Machine-learning estimates, not calculations

| formula | space group | case | functional | remark | result |
|---|---|---|---|---|---|
| baddeleyite (ZrO2) | - | (Te_O–V_Zr) defect complex | estimated DFT-HSE06 | shallow levels aren't counted | E(2+/0) - E_VBM 2.19 eV |
| alpha-Al2O3 | R-3c | Sc on Al's site next to a vacancy of O | ML-DFT-HSE06 | shallow levels aren't counted | E(−/2−) - E_VBM 7.53 eV |
| monoclinic Ga2O3 | - | (Mn_Ga–Cr_i) defect complex | ML-estimated DFT-HSE06 | shallow levels aren't counted | E(4+/3+) - E_VBM 0.7 eV |
| 4H-SiC | P63mc, hexagonal | (H_C–Ru_Si) defect complex | surrogate DFT-HSE06 | - | binding energy Eb (H_C[−] + Ru_Si[0] → (H_C-Ru_Si)[−], positive if bound) 2.31 eV |
| alpha-quartz SiO2 | P3221 | Ag on Si's site next to interstitial O | surrogate DFT-HSE06 | shallow levels aren't counted | E(+/0) - E_VBM 1.26 eV |
| wurtzite BeO | - | (Y_Be–F_i) defect complex | ML-predicted DFT-HSE06 | shallow levels aren't counted | E(+/0) - E_VBM 1.56 eV |
| wurtzite AlN | - | S atom occupying a N lattice site paired with the vanadium interstitial | ML-estimated DFT-HSE06 | - | binding energy Eb (S_N[+] + vanadium_i[3+] → (S_N-vanadium_i)[4+], positive if bound) -1.57 eV |
| wurtzite GaN | P63mc | P on Ga's site next to Sn on Ga's site | estimated DFT-HSE06 | - | binding energy Eb (P_Ga[2+] + Sn_Ga[+] → (P_Ga-Sn_Ga)[3+], positive if bound) -0.89 eV |
| TiC | Fm-3m | Cr migration by the vacancy mechanism, rock-salt, on C's site, paired with a vacancy of C | ML-predicted DFT-r2SCAN | - | migration barrier 4.6 eV |
| zinc-blende GaP | F-43m | Cu on Ga's site next to a vacancy of P | ML-predicted DFT-HSE06 | - | binding energy Eb (Cu_Ga[2−] + V_P[+] → (Cu_Ga-V_P)[−], positive if bound) 1.57 eV |
| hexagonal La2O3 | P-3m1 | Zr on La's site next to interstitial F | ML-estimated DFT-HSE06 | shallow levels aren't counted | E(0/2−) - E_VBM 4.92 eV |
| zinc-blende BAs | F-43m, cubic | N diffusing interstitially, q=+3 | surrogate DFT-r2SCAN | - | migration barrier 1.69 eV |
| antiferrodistortive TiSrO3 | - | (C_O–Cd_Sr) defect complex | ML-estimated DFT-HSE06 | - | binding energy Eb (C_O[2−] + Cd_Sr[0] → (C_O-Cd_Sr)[2−], positive if bound) 0.39 eV |
| monoclinic HfO2 | - | (O_Hf–Si_Hf) defect complex | ML-estimated DFT-HSE06 | shallow levels aren't counted | E(+/0) - E_VBM 1.5 eV |
| wurtzite ZnO | P63mc | C on O's site next to Ge on Zn's site | ML-estimated DFT-HSE06 | - | binding energy Eb (Fermi level in the middle of the gap, positive if bound) 1.33 eV |
| zinc-blende GaAs | F-43m, cubic | (Hf_Ga–Cr_i) defect complex | surrogate DFT-HSE06 | shallow levels aren't counted | E(2+/+) - E_VBM 0.59 eV |
| AlAs | F-43m | Sb migration by the interstitial mechanism, zinc-blende, charge +1 | ML-estimated DFT-r2SCAN | - | migration barrier 0.87 eV |
| α-quartz GeO2 | P3121 | C on Ge's site next to interstitial H | surrogate DFT-HSE06 | shallow levels aren't counted | E(+/−) - E_VBM 4.52 eV |
| ZnGaInO4 | P2/m, monoclinic | (Ca_Zn–Li_Ga) defect complex, alloy with ordered site occupancy | ML-predicted DFT-HSE06 | shallow levels aren't counted | acceptor ionization energy (0/−) 0.88 eV |
| ZrHfO4 | Pc, monoclinic | (C_O–Ge_Zr) defect complex, alloy with ordered site occupancy | ML-estimated DFT-HSE06 | - | binding energy Eb (C_O[2−] + Ge_Zr[0] → (C_O-Ge_Zr)[2−], positive if bound) 1.27 eV |
| diamond cubic Si | - | (Ag_Si–Bi_Si) defect complex | estimated DFT-HSE06 | shallow levels aren't counted | acceptor ionization energy (0/−) 0.74 eV |
| C | Fd-3m | S on C's site next to interstitial Cl | ML-estimated DFT-HSE06 | - | binding energy Eb (Fermi level in the middle of the gap, positive if bound) 1.71 eV |
| h-BN | P63/mmc, hexagonal | (S_N–Sr_B) defect complex | ML-estimated DFT-HSE06 | - | binding energy Eb (neutral pair from neutral constituents, positive if bound) 4.83 eV |
| zinc-blende ZnSe | F-43m | Sb on Zn's site next to interstitial H | ML-estimated DFT-HSE06 | - | binding energy Eb (Sb_Zn[+] + H_i[+] → (Sb_Zn-H_i)[2+], positive if bound) -0.15 eV |
| CuAu-I ordered GaInAs2 | - | (Al_In–Hf_Ga) defect complex, alloy with ordered site occupancy | ML-predicted DFT-HSE06 | - | binding energy Eb (neutral pair from neutral constituents, positive if bound) -0.01 eV |
| cubic Sc2O3 | Ia-3 | S on O's site next to interstitial Cu | ML-predicted DFT-HSE06 | - | binding energy Eb (Fermi level at the conduction band minimum, positive if bound) 0.69 eV |
| beta-Si3N4 | P63/m | Ca on Si's site next to interstitial Cr | ML-DFT-HSE06 | - | binding energy Eb (neutral pair from neutral constituents, positive if bound) 5.31 eV |
| bixbyite In2O3 | Ia-3, cubic | (B_In–W_In) defect complex | ML-estimated DFT-HSE06 | - | binding energy Eb (neutral pair from neutral constituents, positive if bound) 0.6 eV |
| zinc-blende GaSb | F-43m, cubic | Y–vacancy pair moving on the Ga sublattice, q=+3 | ML-estimated DFT-HSE06 | - | migration barrier 1.93 eV |
| 2H-WS2 | P63/mmc, hexagonal | (V_S–O_i) defect complex | ML-predicted DFT-HSE06 | - | binding energy Eb (neutral pair from neutral constituents, positive if bound) 1.51 eV |
| cassiterite (SnO2) | - | (Nb_Sn–Li_i) defect complex | ML-predicted DFT-HSE06 | - | binding energy Eb (Nb_Sn[+] + Li_i[+] → (Nb_Sn-Li_i)[2+], positive if bound) -0.27 eV |